Machine-learning estimates, not calculations

According to ML-predicted HSE06, a complex of an interstitial Li atom and interstitial Na at nearest-neighbour separation in diamond cubic Si (space group Fd-3m) has a binding energy (Fermi level at mid-gap) of -0.33 eV. According to ML-HSE06, a nearest-neighbor pair of a Mn_i interstitial and a vacancy on the Si site in β-Si3N4 (space group P63/m) has a binding energy (positive if they attract) (v_Si(-3) + Mn_i(0) → v_Si–Mn_i(-3)) of 4.36 eV. According to estimated HSE06, O in place of one N atom next to an extra, interstitial Co atom in 2H-AlN has a neutral binding energy of 1.6 eV. According to surrogate HSE06, the C_O substitutional defect directly beside a vacancy left by a missing O atom in rutile GeO2 has a binding energy (positive if they attract) (C_O(0) + v_O(+2) → C_O–v_O(+2)) of 0.94 eV. At the estimated HSE06 level, substitutional F on the P site and substitutional As on the In site on neighbouring sites in zinc-blende InP (space group F-43m) shows a Fermi-level-dependent binding energy at mid-gap of 1.28 eV. According to estimated HSE06, La on Hf's site next to P on Hf's site in o-HfO2 (space group Pca21) has a binding energy, neutral complex from neutral partners of 4.48 eV. According to ML-HSE06, Al on In's site next to S on As's site in CuAu-type InGaAs2 (an ordered alloy) has a binding energy (positive if they attract) (Fermi level at mid-gap) of -0.09 eV. According to ML-estimated HSE06, In on Hf's site next to Re on Si's site in hafnon, HfSiO4 has a binding energy in the neutral charge state of 4.4 eV. At the estimated HSE06 level, a complex of one Zr atom in place of a host Ga atom and one W atom in place of a host Ga atom at nearest-neighbour separation in wurtzite GaN (space group P63mc) shows a neutral complex dissociation energy of 0.42 eV. At the ML-predicted HSE06 level, the 1NN complex of the Ti_Y substitutional defect with substitutional Hf on the Y site in cubic Y2O3 (space group Ia-3) shows a defect-pair binding energy for Hf_Y(+1) + Ti_Y(+1) → Hf_Y–Ti_Y(+2) of -0.04 eV. At the surrogate HSE06 level, a complex of a strontium atom occupying a hafnium site and a lithium interstitial in HfZrO4 (space group Pc) (an ordered alloy) shows a binding energy of the pair in charge state -3 of 0.22 eV. At the ML-predicted HSE06 level, a complex of Mo occupying one Ga site and an interstitial F atom at nearest-neighbour separation in β-Ga2O3 (space group C2/m) shows a reaction energy gain for Mo_Ga(+2) + F_i(-1) → Mo_Ga–F_i(+1) of 1.13 eV. At the ML-HSE06 level, a single C atom replacing W in the first coordination shell of H at an interstitial site in 2H-WSe2 shows a complex binding energy, C_W(-2) + H_i(+1) → C_W–H_i(-1) of 2.14 eV. According to ML-predicted HSE06, cadmium replacing an aluminum atom next to a Cl_As substitution in zinc-blende AlAs (space group F-43m) has a binding energy associated with Cd_Al(-1) + Cl_As(0) → Cd_Al–Cl_As(-1) of 0.57 eV. At the ML-HSE06 level, Ca at a site normally held by Sc in the first coordination shell of a vacant O site in bixbyite Sc2O3 shows an energy gain upon Ca_Sc(-1) + v_O(+2) → Ca_Sc–v_O(+1) of 0.82 eV. According to ML-HSE06, Ge on Si's site next to Ti on C's site in 4H-SiC has a reaction energy gain for Ge_Si(0) + Ti_C(+1) → Ge_Si–Ti_C(+1) of 0.2 eV. According to estimated HSE06, the nearest-neighbour pair of the F-on-O substitution and K on the Mg sublattice in MgO (space group Fm-3m) has a Fermi-level-dependent binding energy at the conduction band's bottom of 0.91 eV. According to ML-HSE06, In substituting for La and one Cl atom in place of a host O atom on neighbouring sites in hexagonal La2O3 has a binding energy for Cl_O(+1) + In_La(-2) → Cl_O–In_La(-1) of 1.03 eV. At the ML-estimated HSE06 level, La at a site normally held by Ga and La occupying one Ga site side by side in crystalline InGaZnO4, with Ga and Zn ordered in rows shows a reaction energy gain for La_Ga(+1) + La_Ga(+1) → La_Ga–La_Ga(+2) of 0.09 eV. At the estimated HSE06 level, a Sr atom occupying a Cu site next to a Cr_i interstitial in cuprite Cu2O shows an energy lowering upon pairing, Sr_Cu(-1) + Cr_i(0) → Sr_Cu–Cr_i(-1) of 0.49 eV. According to ML-HSE06, Al on Sn's site next to Ti on Sn's site in rutile SnO2 has a stabilization energy of the pair in Al_Sn(0) + Ti_Sn(+1) → Al_Sn–Ti_Sn(+1) of 0.47 eV. According to ML-HSE06, substitutional Ge on the Al site with a single Cl atom replacing O as its nearest neighbour in α-Al2O3 has a binding energy (attraction positive) for Cl_O(+1) + Ge_Al(-1) → Cl_O–Ge_Al(0) of 1.02 eV. At the ML-HSE06 level, nitrogen at an oxygen site next to titanium on the zinc site in wurtzite ZnO shows a binding energy evaluated at mid-gap of 1.58 eV. According to ML-HSE06, a complex of an Al atom occupying a Ga site and B on the Ga site in zinc-blende GaAs (space group F-43m) has a binding energy of the 0 complex of -0.02 eV.